# Learned estimates of DFT results for materials that may not exist (not simulated directly)

Calculations on Ca-doped Mo at 600 K with ML-r²SCAN yield a grain boundary segregation free energy of -1.48 eV.
With ML-r²SCAN, we obtain for Br-doped Al at 400 K a grain boundary segregation free energy of -1.65 eV.
Calculations on Cu-doped Au at 500 K with ML-r²SCAN yield a grain boundary segregation free energy of -0.14 eV.
Calculations on Ti-doped Cu at 700 K with ML-r²SCAN yield a grain boundary segregation free energy of -0.43 eV.
Calculations on C in an hcp Co matrix (T = 450 K) with ML-r²SCAN yield a grain boundary segregation free energy of -0.57 eV.
With ML-r²SCAN, we obtain for Cl-doped Ag at 750 K a grain boundary segregation free energy of -0.48 eV.
With ML-r²SCAN, we obtain for Ta in Ru at 600 K a grain boundary segregation free energy of -0.26 eV.
Calculations on Ir in Ru at 550 K with ML-r²SCAN yield a grain boundary segregation free energy of -0.16 eV.
Calculations on Si-doped Ni at 550 K with ML-r²SCAN yield a grain boundary segregation free energy of -0.41 eV.
With ML-r²SCAN, we obtain for Pt-doped Co at 800 K a grain boundary segregation free energy of -0.30 eV.
Calculations on Mg-doped Cu at 850 K with ML-r²SCAN yield a grain boundary segregation free energy of -0.44 eV.
With ML-r²SCAN, we obtain for N in an hcp Co matrix (T = 600 K) a grain boundary segregation free energy of -0.52 eV.
With ML-r²SCAN, we obtain for Ta-doped Au at 500 K a grain boundary segregation free energy of -0.17 eV.
With ML-r²SCAN, we obtain for W-doped Al at 750 K a grain boundary segregation free energy of -0.35 eV.
Calculations on In-doped Co at 650 K with ML-r²SCAN yield a grain boundary segregation free energy of -0.68 eV.
With ML-r²SCAN, we obtain for Co in Rh at 400 K a grain boundary segregation free energy of -0.18 eV.
With ML-r²SCAN, we obtain for Li-doped W at 600 K a grain boundary segregation free energy of -0.83 eV.
With ML-r²SCAN, we obtain for Al-doped Ru at 500 K a grain boundary segregation free energy of -0.37 eV.
Calculations on Sb-doped Mo at 900 K with ML-r²SCAN yield a grain boundary segregation free energy of -1.08 eV.
With ML-r²SCAN, we obtain for O in Mo at 650 K a grain boundary segregation free energy of -2.67 eV.
With ML-r²SCAN, we obtain for Au-doped Cu at 550 K a grain boundary segregation free energy of -0.33 eV.
Calculations on Ba-doped Al at 500 K with ML-r²SCAN yield a grain boundary segregation free energy of -2.25 eV.
With ML-r²SCAN, we obtain for Zn in Al at 500 K a grain boundary segregation free energy of -0.16 eV.
Calculations on Mg-doped Co at 700 K with ML-r²SCAN yield a grain boundary segregation free energy of -0.52 eV.
With ML-r²SCAN, we obtain for Ta-doped Ti at 650 K a grain boundary segregation free energy of -0.21 eV.
Calculations on Tl-doped Al at 400 K with ML-r²SCAN yield a grain boundary segregation free energy of -0.77 eV.
With ML-r²SCAN, we obtain for Sb-doped Pd at 600 K a grain boundary segregation free energy of -0.36 eV.
With ML-r²SCAN, we obtain for H in Rh at 500 K a grain boundary segregation free energy of -0.39 eV.
Calculations on B in Ru at 500 K with ML-r²SCAN yield a grain boundary segregation free energy of -1.69 eV.
Calculations on Ge in Cu at 800 K with ML-r²SCAN yield a grain boundary segregation free energy of -0.38 eV.
Calculations on Ba-doped W at 700 K with ML-r²SCAN yield a grain boundary segregation free energy of -3.07 eV.
With ML-r²SCAN, we obtain for Bi-doped Cu at 800 K a grain boundary segregation free energy of -1.01 eV.